<!-- Rb₈SiO₆ ML-estimated average atomic volume: 21.7 Å³ per atom -->
<!-- F3.5Fe0.21Zr0.79 ML-estimated bulk modulus: 79 GPa -->
<!-- Nb₀.₈₅CoSb₀.₉₂O₀.₀₈ ML-estimated lattice thermal conductivity: 2.8 W/mK -->
<!-- CaLaF5 ML-estimated high-frequency dielectric constant: 2.38 -->